Estimates, from a fitted model

# ML-estimated E_g [electronvolts]; ML-estimated bulk modulus B [GPa]; ML-estimated Debye temperature [K]; ML-estimated hardness [GPa]
Si0.06B1.94AsP, 1.97 160 738 22.7
LiTiAg3Se4, 1.71 36 174 1.68
Sn0.75Si0.25S2 [P2_1/c], 2.64 20 208 1.92
Mg3Mn2O7 [Cmc21], 1.87 160 670 10.2
Dy2Si3Pb6S21, 1.94 34 196 1.65
SrNaCl3, 7.34 26 245 0.459
K2Pd3S4, 1.61 26 183 1.49
RbPN2, 5.26 90 448 7.8
CuSeAu, 0.93 68 154 0.87
MgSO3 [P21/c], 6.86 63 506 4.49
ordered Sn0.5Ge0.5S2, 3.07 19 217 2.07
BaScCuO0.24S2.76, 2.11 66 316 3.47
Y0.1Sr0.9Sb2O4, 3.18 34 249 3.08
AgSc0.95Y0.05HfS4 [Imma], 1.70 78 247 3.10
AlNCl4O2, 3.80 10 186 0.85
Al0.25In0.75N, 1.80 150 459 9.6
Mg2Sn0.76Si0.24, 0.43 45 384 3.66
Na2AgSbS3, 2.13 26 202 1.07
Bi2Ni2Se2O3, 0.55 78 224 2.53
AgAu2O2F3, 1.82 58 191 2.44
Na2In3CuSe6, 1.66 33 190 1.34
barium zirconium selenide, 1.08 61 223 2.25
Ca1.99Cd0.01SbRhO6, 2.08 170 509 12.1
VAg3S4, 1.28 31 178 1.32
NaLa2NbO6, 3.98 90 389 6.0
CaZrO0.4S2.6 [Pnma], 2.34 80 360 3.76
Cd5(Y7O13)2, 4.36 140 420 7.4
Ni0.35Mg0.65O, 4.28 170 782 8.7
FeH4Cl1.98F0.02O2 [C2/m], 3.58 27 320 1.62
Tl2FeGe3Te8, 0.66 23 142 1.21
MgCu2AsO4, 2.49 80 370 4.62
TmCu3S3, 1.62 80 287 2.69